Surrogate-model predictions

* 4H-SiC [P63mc], Re_C substitutional defect adjacent to a vacancy on the Si sublattice: ML-estimated HSE06 (remark: shallow levels aren't counted) 0/-1 transition level relative to the CBM (downward) 1.07 eV
* HfO2 [Pca21], Sc substituting for Hf and one As atom in place of a host O atom side by side: ML-estimated HSE06 binding energy (positive if they attract) (between neutral defects) 2.33 eV